Estimates, from a fitted model

ML-estimated band gap [eV]
NiO6SSr2, 4.1
GeS0.32Se0.68, 1.3
Al2Ba4O7, 5.1
DyLa3SSe7Zn2, 1.9
Be2Gd4MnO30Te10, 3.3
CuHgISe, 1.7
NiOSeSr, 0.9
Bi4Br3FO4, 2.8
K0.6Li0.4SbO3, 3.9
K0.87Rb0.13SnI3, 1.8
Ge0.31Sn0.69Bi2Te4 [R-3m, No. 166], 0.20
Ag2InRb4Sb3, 1.1
Ag2S4SnSr [Ama2, No. 40], 1.6
Bi2AsBrO4, 2.6
BiSe0.6Te0.4Br, 0.9
Bi0.1Sb1.9Se3, 1.1
HoO8Si6, 3.8
Bi2SSe2 [Pnma, No. 62], 0.54
B5Bi4GeSe12, 1.2
BeI2O6, 4.2
Rb2SnTe4Cd [I-42m], 1.3
RbTb1.9B0.1CuSe4, 1.6
GeS8Sb2Sr3, 1.9
Al2Cr3Cs6Rb3Te12, 1.3
Lu1.9Er0.1O3, 5.6
Br2Co6O12S3, 3.5
BaIn0.4Ga1.6GeS6, 3.2
AgO3PbSb [P21/c, No. 14], 2.5
Lu0.4Yb0.6VO4, 3.7
Mg0.4Ni0.6O, 4.1
Hf2K2O10SeTi, 3.4
AgFPbTe, 1.3